Estimates for ideal, clean interfaces

When I41/a SrZnF4(001) on F-43m BeSe(100) is calculated with ML-estimated r2SCAN+rVV10, the work of separation is 1.75 J/m².
We ran ML-estimated r2SCAN+rVV10 on tetragonal lutetium phosphate (110) covered by cubic lanthanum monotelluride (100) (remark: this method failed a lab check: work of separation) and found that its work of separation is 0.62 J/m².
We ran ML-estimated r2SCAN+rVV10 on hexagonal terbium(10-11) covered by trigonal tantalum hemicarbide (10-10) and found that its work of separation is 4.32 J/m².
We ran ML-estimated r2SCAN+rVV10 on tetragonal rubidium tetrafluoroaluminate (100) covered by CsCl-type HoHg(100) (remark: this method failed a lab check: work of separation) and found that its work of separation is 0.99 J/m².